# Approximate values from a learned model for possibly hypothetical materials (not first-principles results)

Calculations on SnSe(111) [Cmcm] contacted by NdGa2(0001) with ML-r2SCAN+rVV10 with HSE06 band edges (remark: this method failed a lab check; 4f levels left out) yield a Φ_Bn of -0.10 eV. With ML-r2SCAN+rVV10 with HSE06 band edges, we obtain for KNdS2(0001) contacted by LaSn3(110) (remark: this method failed a lab check; 4f levels left out) a Φ_Bn of 1.11 eV. Calculations on P4/mmm CuAu(001) on F-43m BN(100) with ML-r2SCAN+rVV10 with HSE06 band edges (remark: this method failed a lab check) yield a Φ_Bn of 3.37 eV. With ML-r2SCAN+rVV10 with HSE06 band edges, we obtain for Te(10-10) contacted by Pt6Si5(001) (remark: this method failed a lab check) a Φ_Bn of 0.32 eV. Calculations on Bi2GeTe4(0001) contacted by PtTe(0001) with ML-r2SCAN+rVV10 with HSE06 band edges (remark: this method failed a lab check) yield a Φ_Bn of -0.14 eV. With ML-r2SCAN+rVV10 with HSE06 band edges, we obtain for Nd2O2S(0001) contacted by YCo5(0001) (remark: this method failed a lab check; 4f levels left out) a Φ_Bn of 1.15 eV. With ML-r2SCAN+rVV10 with HSE06 band edges, we obtain for c-BN(100) contacted by MoSi2(001) (remark: this method failed a lab check) a Φ_Bn of 3.08 eV. With ML-r2SCAN+rVV10 with HSE06 band edges, we obtain for cubic CdS(111)A contacted by W5Si3(110) (remark: this method failed a lab check) a Φ_Bn of 0.29 eV. With ML-r2SCAN+rVV10 with HSE06 band edges, we obtain for triclinic HfZrO4(001) [baddeleyite (001)] contacted by IrO2(100) (remark: this method failed a lab check) a Φ_Bn of 2.70 eV. Calculations on I41md NbAs(103) on Cmce Ba2PdF6(100) with ML-r2SCAN+rVV10 with HSE06 band edges (remark: this method failed a lab check) yield a Φ_Bn of 1.02 eV. With ML-r2SCAN+rVV10 with HSE06 band edges, we obtain for MgS(100) contacted by CuAl2(101), coincidence cell 2 (remark: this method failed a lab check) a Φ_Bn of 1.34 eV. With ML-r2SCAN+rVV10 with HSE06 band edges, we obtain for AlGaN2(010) [wurtzite (10-10)] contacted by NdCd(100) (remark: this method failed a lab check; 4f levels left out) a Φ_Bn of 1.92 eV. Calculations on Bi2O2Te(103) contacted by ZrN(100) with ML-r2SCAN+rVV10 with HSE06 band edges (remark: this method failed a lab check) yield a Φ_Bn of -0.58 eV. With ML-r2SCAN+rVV10 with HSE06 band edges, we obtain for MoSe2(0001) contacted by LaBi(100) (remark: this method failed a lab check) a Φ_Bn of 0.28 eV. With ML-r2SCAN+rVV10 with HSE06 band edges, we obtain for YAlO3(100) contacted by Pt(111) (remark: this method failed a lab check) a Φ_Bn of 3.90 eV. Calculations on SnF4(001) contacted by Ru(10-11) with ML-r2SCAN+rVV10 with HSE06 band edges (remark: this method failed a lab check) yield a Φ_Bn of 0.07 eV. With ML-r2SCAN+rVV10 with HSE06 band edges, we obtain for Pnma PdSi(011) on Fm-3m PbSe(100) (remark: this method failed a lab check) a Φ_Bn of -0.25 eV. With ML-r2SCAN+rVV10 with HSE06 band edges, we obtain for trigonal SiO2(10-10) contacted by Th(111) (remark: this method failed a lab check) a Φ_Bn of 2.53 eV. Calculations on BeTe(110) contacted by SiTe2(01-11) with ML-r2SCAN+rVV10 with HSE06 band edges (remark: this method failed a lab check) yield a Φ_Bn of 1.77 eV. With ML-r2SCAN+rVV10 with HSE06 band edges, we obtain for MgF2(100) contacted by SrTl(100) (remark: this method failed a lab check) a Φ_Bn of 1.64 eV. Calculations on Pm-3m HoHg(110) on Fm-3m PbS(100) with ML-r2SCAN+rVV10 with HSE06 band edges (remark: this method failed a lab check; 4f levels left out) yield a Φ_Bn of -0.20 eV. Calculations on Ba4As2O(001) contacted by TiSi2(010) [Cmcm] with ML-r2SCAN+rVV10 with HSE06 band edges (remark: this method failed a lab check) yield a Φ_Bn of 0.20 eV. Calculations on I41/amd YSi2(001) on R-3 CaSnO3(0001) with ML-r2SCAN+rVV10 with HSE06 band edges (remark: this method failed a lab check) yield a Φ_Bn of 1.52 eV. Calculations on Fm-3m NbN(100) on P2/c GdTaO4(001) with ML-r2SCAN+rVV10 with HSE06 band edges (remark: this method failed a lab check; 4f levels left out) yield a Φ_Bn of 0.96 eV. With ML-r2SCAN+rVV10 with HSE06 band edges, we obtain for BiFeO3(11-20) contacted by YCu5(0001) (remark: this method failed a lab check) a Φ_Bn of 0.97 eV. Calculations on ZnSnP2(110) contacted by Ti5Te4(110) with ML-r2SCAN+rVV10 with HSE06 band edges (remark: this method failed a lab check) yield a Φ_Bn of 0.89 eV. With ML-r2SCAN+rVV10 with HSE06 band edges, we obtain for P63/mmc C(0001) on P63mc GaN(11-20) (remark: this method failed a lab check) a Φ_Bn of 1.36 eV. Calculations on P63/mmc Tb(10-10) on I-42d MgSiAs2(101) with ML-r2SCAN+rVV10 with HSE06 band edges (remark: this method failed a lab check; 4f levels left out) yield a Φ_Bn of 0.44 eV. With ML-r2SCAN+rVV10 with HSE06 band edges, we obtain for CaO(100) contacted by RhSi(110) (remark: this method failed a lab check) a Φ_Bn of 2.04 eV. With ML-r2SCAN+rVV10 with HSE06 band edges, we obtain for Fddd TiSi2(111) on Pmc21 AlGaN2(100) [wurtzite (11-20)] (remark: this method failed a lab check) a Φ_Bn of 1.58 eV. With ML-r2SCAN+rVV10 with HSE06 band edges, we obtain for K3OI(100) contacted by Zr9S2(001) (remark: this method failed a lab check) a Φ_Bn of -0.23 eV. With ML-r2SCAN+rVV10 with HSE06 band edges, we obtain for Rb2Se(111) contacted by Au(100) (remark: this method failed a lab check) a Φ_Bn of 1.64 eV.